# Machine-learning estimates for known or invented materials (not first-principles results)

When Be5SeS4 in R3m is calculated with ML-r²SCAN+rVV10, the G is 67 GPa.
When Zr6Re6GeSi5 in P-62m is calculated with ML-DFT-PBEsol, the G is 119 GPa.
We ran ML-r²SCAN+D4 on Zn2P2S7 in C2 and found that its G is 20 GPa.
We ran ML-DFT-r2SCAN on Ba2Tl2GeSe5 in I4/mcm, no. 140 and found that its G is 15 GPa.